Estimates, from a fitted model

# ML-estimated volume per atom [Å³]; ML-estimated Debye temperature [K]; ML-estimated bulk modulus [GPa]
Li7Gd3Te6S2 = 24 230 37.6
Sm2CCl2 = 23 240 39.9
AgMgP (F-43m) = 18.2 320 75
KB3O2BrH2 (P-421m) = 14.9 260 17.1
Yb2In5Ru3 = 20 220 104
HgH6In2SIP = 18.5 160 17.1
S3I5 = 36 110 10.1
Ag3Bi2As3S12 = 23 190 30.1